Surrogate-model predictions

Calculations on a Ti-on-Al substitution paired with a vanadium interstitial in wurtzite aluminum nitride (P6$_{3}$mc, no. 186) with ML-predicted HSE (remark: shallow levels aren't counted) yield a transition level above valence band (+3/+2) of 1.74 eV. Calculations on Fe on Zn's site next to Fe on Zn's site in zinc-blende ZnS with estimated HSE06 (remark: shallow levels aren't counted) yield a ε(+1/0) − E_V of 0.62 eV.